Estimated by a model fitted to DFT

## spinel MgSc$_{2}$S$_{4}$(110)/orthorhombic Ca$_{2}$Ge(011) junction
ML-predicted r2SCAN+rVV10 results
work of separation (WoS): 1.49 J/m2

## cubic LuPd(100)/NaCl-type TbAs(100) junction
ML-predicted r2SCAN+rVV10 results
work of separation (WoS): 2.05 J/m2

## tetragonal FeNi(001)/orthorhombic PtSi(101) junction
ML-predicted r2SCAN+rVV10 results
work of separation (WoS): 3.58 J/m2

## tetragonal TiH$_{2}$(101)/orthorhombic PtSi(100) junction
ML-predicted r2SCAN+rVV10 results
work of separation (WoS): 2.11 J/m2

## P-Ti$_{3}$AlC(110)/rhombohedral double perovskite Ba$_{2}$BiSbO$_{6}$(0001) junction
ML-predicted r2SCAN+rVV10 results
remark: this method failed a lab check: work of separation
work of separation (WoS): 3.06 J/m2

## tetragonal Mo$_{5}$Si$_{3}$(110)/B2 TbZn(100) junction
ML-predicted r2SCAN+rVV10 results
work of separation (WoS): 3.53 J/m2

## Pm-3m LaPd3(110) on I-42m V3S(101)
ML-predicted r2SCAN+rVV10 results
work of separation (WoS): 3.26 J/m2

## Pt(001)–Li$_{3}$PO$_{4}$(110) (lithiophosphate structure) interface
ML-predicted r2SCAN+rVV10 results
remark: this method failed a lab check: a work of adhesion's change between two substrates
interfacial cleavage energy: 0.65 J/m2

## Fm-3m TaN(100) on I4/mmm Na4OI2(001)
ML-predicted r2SCAN+rVV10 results
remark: this method failed a lab check: work of separation
work of separation (WoS): 0.45 J/m2

## CdI2-type PdTe$_{2}$(0001)/cubic BaSnO$_{3}$(100) junction
ML-predicted r2SCAN+rVV10 results
remark: this method failed a lab check: work of separation
work of separation (WoS): 0.54 J/m2

## Zr(0001)–Mo$_{2}$N(001) (anti-anatase structure) interface
ML-predicted r2SCAN+rVV10 results
remark: this method has passed no lab check, and failed one on pairs that react
interfacial cleavage energy: 4.3 J/m2

## cubic LaPb$_{3}$(111)/rhombohedral BaSiF$_{6}$(11$\bar{2}$0) junction
ML-predicted r2SCAN+rVV10 results
remark: this method failed a lab check: work of separation
work of separation (WoS): 0.46 J/m2

## Al(111)–MoO$_{2}$(100) (tugarinovite structure) interface
ML-predicted r2SCAN+rVV10 results
remark: this method has passed no lab check, and failed one on pairs that react
interfacial cleavage energy: 2.01 J/m2

## I-42d AgInS2(101) on I222 Ag2BaSnS4(100)
ML-predicted r2SCAN+rVV10 results
work of separation (WoS): 0.64 J/m2

## tetragonal AgGaS$_{2}$(101)/tetragonal GeO$_{2}$(100) junction
ML-predicted r2SCAN+rVV10 results
work of separation (WoS): 0.31 J/m2

## tetragonal WSi$_{2}$(110)/trigonal Ti$_{3}$O(0001) junction
ML-predicted r2SCAN+rVV10 results
work of separation (WoS): 4.88 J/m2

## Tl(0001)–Pt-terminated PtCoO$_{2}$(0001) (delafossite structure) interface
ML-predicted r2SCAN+rVV10 results
remark: this method has passed no lab check, and failed one on pairs that react
interfacial cleavage energy: 3.24 J/m2

## Nb(110) on KBr(110) (rock salt structure)
ML-predicted r2SCAN+rVV10 results
remark: this method failed a lab check: a work of adhesion's change between two substrates
interfacial cleavage energy: 0.52 J/m2

## tetragonal Mo$_{5}$Si$_{3}$(100)/tetragonal AgYTe$_{2}$(001) junction
ML-predicted r2SCAN+rVV10 results
remark: this method failed a lab check: work of separation
work of separation (WoS): 1.66 J/m2

## rhombohedral LiPb(01$\bar{1}$2)/hexagonal Cd(0001) junction
ML-predicted r2SCAN+rVV10 results
work of separation (WoS): 0.84 J/m2

## cubic AuZn(100)/orthorhombic AuSn$_{4}$(110) junction
ML-predicted r2SCAN+rVV10 results
work of separation (WoS): 1.51 J/m2

## Fm-3m LaN(100) on P42/mbc SeO2(100)
ML-predicted r2SCAN+rVV10 results
work of separation (WoS): 0.96 J/m2

## tetragonal TiGa$_{3}$(001)/orthorhombic InSbS$_{3}$(001) junction
ML-predicted r2SCAN+rVV10 results
remark: this method failed a lab check: work of separation
work of separation (WoS): 1.51 J/m2

## cubic Mo$_{3}$Ge(111)/monoclinic MnPS$_{3}$(001) junction
ML-predicted r2SCAN+rVV10 results
remark: this method failed a lab check: work of separation
work of separation (WoS): 2 J/m2

## orthorhombic perovskite SrNbO$_{3}$(100)/orthorhombic CaAg(001) junction
ML-predicted r2SCAN+rVV10 results
work of separation (WoS): 1.5 J/m2

## Fm-3m ScSe(100) on C2/m TiO(201)
ML-predicted r2SCAN+rVV10 results
work of separation (WoS): 1.31 J/m2

## body-centered cubic Nb(110)/AlB2-type ThNi$_{2}$(10$\bar{1}$0) junction
ML-predicted r2SCAN+rVV10 results
work of separation (WoS): 4.6 J/m2

## monoclinic Y$_{2}$MoO$_{6}$(010)/monoclinic Sr$_{2}$B$_{2}$O$_{5}$(001) junction
ML-predicted r2SCAN+rVV10 results
work of separation (WoS): 1.14 J/m2

## P63/mmc Mg(10-10) on R-3m GaGeTe(0001)
ML-predicted r2SCAN+rVV10 results
remark: this method failed a lab check: work of separation
work of separation (WoS): 0.35 J/m2

## hexagonal close-packed Os(0001)/tetragonal AgGaSe$_{2}$(110) junction
ML-predicted r2SCAN+rVV10 results
remark: this method failed a lab check: work of separation
work of separation (WoS): 2.22 J/m2

## orthorhombic PtSi(101)/orthorhombic Sn$_{2}$S$_{3}$(101) junction
ML-predicted r2SCAN+rVV10 results
remark: this method failed a lab check: work of separation
work of separation (WoS): 0.99 J/m2

## F-43m GaAs(100) on Pca21 Bi2MoO6(100)
ML-predicted r2SCAN+rVV10 results
work of separation (WoS): 0.9 J/m2